Learned estimates of DFT results (not first-principles results):

Crystal  Symmetry  Theory  E_form [eV atom⁻¹]
tetragonal GaNNiU  P4/nmm  ML-r²SCAN  -0.9
orthorhombic B4Rh5Zn2  Fmmm  ML-r²SCAN  -0.3
Rb3ThPu2Se6  C2/m  ML-r2SCAN+rVV10  -1.8
hexagonal B6BaMgV  P6/mmm  ML-r2SCAN+rVV10  -0.3